Estimates from a network trained on simulations for real and hypothetical materials (not calculations).

RbCeS$_{2}$ in R$\bar{3}$m by ML-r2SCAN+rVV10 => longitudinal sound speed 4.3 km/s
YMgAuO3 in Cm by ML-r2SCAN shifted to the HSE06 gap => efficiency of an ideal solar cell 0.5 μm thick by direct absorption 1 %